# Machine-learning estimates for known or invented materials (not simulated directly)

## Sr$_3$Zn$_2$Au$_4$Ga$_2$ [P-3m1, trigonal]
ML-r²SCAN results
lowest plasmon frequency: 9 eV